Estimated by a model fitted to DFT

compound; symmetry; case; functional; remark; result
2H-WS2; P63/mmc; N on S's site next to Ti on W's site; ML-HSE06; shallow levels aren't counted; transition level above valence band (-1/-2) 0.9 eV
hafnium(IV) silicate; I4_1/amd; silicon–indium complex (Si_Hf–In_Si); surrogate HSE06; shallow levels aren't counted; transition level above valence band (-2/-3) 5.85 eV
sapphire (aluminum(III) oxide); -; chlorine–beryllium complex (Cl_O–Be_Al); ML-predicted HSE06; shallow levels aren't counted; transition level above valence band (+1/0) 0.83 eV
cubic boron monoarsenide; F-43m; niobium–potassium complex (Nb_B–K_B); surrogate HSE06; shallow levels aren't counted; transition level above valence band (+1/0) 0.64 eV
rutile tin(IV) oxide; -; potassium–carbon complex (K_i–C_O); ML-HSE06; shallow levels aren't counted; transition level above valence band (+7/+5) 0.88 eV
β-Si3N4; P63/m; Hf on Si's site next to Na on Si's site; estimated HSE06; shallow levels aren't counted; transition level above valence band (0/-1) 0.93 eV
ordered Hf0.5Zr0.5O2; Pc; lutetium–iron complex (Lu_Hf–Fe_Zr), ordered alloy; surrogate HSE06; shallow levels aren't counted; transition level above valence band (+1/0) 0.66 eV
cubic gallium monophosphide; -; fluorine–molybdenum complex (F_i–Mo_Ga); ML-predicted HSE06; shallow levels aren't counted; transition level above valence band (-1/-2) 2.13 eV